At the ML-r2SCAN+rVV10 level, 20.3Al2O3-37.9SrO-31.4HfO2-10.5Y2O3 glass (mol%) (remark: a learned potential made the glass) shows an elastic modulus (E) of 96 GPa. According to ML-r2SCAN+rVV10, Ge24Te57Se19 glass (remark: a learned potential made the glass) has an elastic modulus (E) of 18.4 GPa. At the ML-r2SCAN+rVV10 level, amorphous Si87N4Mo9 at 2.336 g/cm³ (remark: a learned potential made the glass) shows an elastic modulus (E) of 123 GPa. According to ML-r²SCAN, amorphous Fe72P24Co4 (remark: a learned potential made the glass; the modulus is about 15% above a fully relaxed glass's) has an elastic modulus (E) of 152 GPa. At the ML-r2SCAN+rVV10 level, 59.2ZrO2-26.1Al2O3-14.8Bi2O3 glass (mol%) (remark: a learned potential made the glass) shows an elastic modulus (E) of 112 GPa. According to ML-r²SCAN, amorphous Co60B30P10 (remark: a learned potential made the glass; the modulus is about 15% above a fully relaxed glass's) has an elastic modulus (E) of 204 GPa. At the ML-r2SCAN+rVV10 level, amorphous Sn22Se78 (remark: a learned potential made the glass) shows an elastic modulus (E) of 16.7 GPa. According to ML-r2SCAN+rVV10, Y0.7B0.3O1.11N0.26 glass (remark: a learned potential made the glass) has an elastic modulus (E) of 101 GPa. According to ML-r2SCAN+rVV10, Si47B15C14N24 glass (mass density 2.285 g cm⁻³) (remark: a learned potential made the glass) has an elastic modulus (E) of 149 GPa. At the ML-r2SCAN+rVV10 level, amorphous Y21Ge22Se57 (remark: a learned potential made the glass) shows an elastic modulus (E) of 36.0 GPa. At the ML-r²SCAN level, Co60N29Bi11 glass (remark: a learned potential made the glass; the modulus is about 15% above a fully relaxed glass's) shows an elastic modulus (E) of 100 GPa. At the ML-r2SCAN+rVV10 level, Si0.93Ca0.07O0.663N0.844 glass (remark: a learned potential made the glass) shows an elastic modulus (E) of 163 GPa. At the ML-r²SCAN level, non-crystalline Co86Ge14 (remark: a learned potential made the glass; the modulus is about 15% above a fully relaxed glass's) shows an elastic modulus (E) of 145 GPa. According to ML-r2SCAN+rVV10, Ti66C12B14O8 glass (mass density 2.249 g cm⁻³) (remark: a learned potential made the glass) has an elastic modulus (E) of 168 GPa. At the ML-r2SCAN+rVV10 level, Ge22As28Si10Te40 glass (remark: a learned potential made the glass) shows an elastic modulus (E) of 25.8 GPa. According to ML-r2SCAN+rVV10, As26Ge23Se42Te9 glass (remark: a learned potential made the glass) has an elastic modulus (E) of 20.2 GPa.